| Formula | Space group | Theory | Result |
|---|---|---|---|
| Ti2Be2BRu8 | Fm-3m | ML-r2SCAN | ħω_p 4.60 eV |
| Sr₂NiO₄ | I4/mmm | ML-r2SCAN+U | ħω_p 2.45 eV |
| MgRhZn₂ | P4/mmm | ML-r2SCAN | ħω_p 6.22 eV |
| BaPt₄Si₄ | I4/m | ML-r2SCAN | ħω_p 2.56 eV |
| Li₂MoTe₃ | C2/m | ML-r2SCAN | ħω_p 1.22 eV |
| LiCu₃S₃ | R3m | ML-r2SCAN | ħω_p 3.43 eV |
| PtTe₃ | P2₁/m | ML-r2SCAN+rVV10 | ħω_p 4.35 eV |
| CaHf₂Al₂Zn₅Rh₄ | P6̄m2 | ML-r2SCAN | ħω_p 4.05 eV |
| TiVIn2 | P4/mmm | ML-r2SCAN | ħω_p 2.66 eV |
| Y6AgPt3 | R3c | ML-r2SCAN | ħω_p 1.67 eV |
| Hf₈Ga₄CN₃ | P3̄m1 | ML-r2SCAN | r2SCAN plasma frequency 3.54 eV |
| CuAg₃Sn₄As₂P₆ | C2 | ML-r2SCAN | ħω_p 2.53 eV |
| ZrTiSnC | P63mc | ML-r2SCAN | ħω_p 4.60 eV |
| LaNi8P2 | C2/m | ML-r2SCAN | ħω_p 2.98 eV |
| Ni6AlSe2 | I4mm | ML-r2SCAN | r2SCAN plasma frequency 2.42 eV |
| Lu₄B₃C₄ | P1̄ | ML-r2SCAN | ħω_p 3.27 eV |